Output of a DFT surrogate for real and hypothetical materials.

ML-r2SCAN meta-GGA predicts that BaNiAs2 (barium nickel arsenide) in I-4m2, no. 119 has a permittivity at 633 nm (ε2) of 9.
ML-r2SCAN meta-GGA gives YHf2Zn6 in P6/mmm a permittivity at 633 nm (ε2) of 14.
ML-r2SCAN meta-GGA gives the Zr-Cu-Au-Zn compound Zr4CuAu2Zn in R-3m, no. 166 a permittivity at 633 nm (ε2) of 16.
ML-r2SCAN meta-GGA predicts that La6S5 (lanthanum sulfide) in C2/m, no. 12 has a permittivity at 633 nm (ε2) of 4.
ML-r2SCAN meta-GGA gives the Ti-Ir-Pt compound Ti6IrPt in Pm-3, no. 200 a permittivity at 633 nm (ε2) of 28.
ML-r2SCAN+U predicts that WNi3O4 (tungsten nickel oxide) in Pm-3n, no. 223 has a permittivity at 633 nm (ε2) of 6.
ML-r2SCAN meta-GGA gives Ba2AgC (barium silver carbide) in R-3m, no. 166 a permittivity at 633 nm (ε2) of 8.
ML-r2SCAN meta-GGA predicts that Ga3Sr2SbP2 in Immm, no. 71 has a permittivity at 633 nm (ε2) of 10.